Estimated by a model fitted to DFT

Calculations on P6422 TaSi2(10-11) on Cmcm HfTe5(010) with surrogate r²SCAN+rVV10 yield a work of separation of 0.99 J m⁻².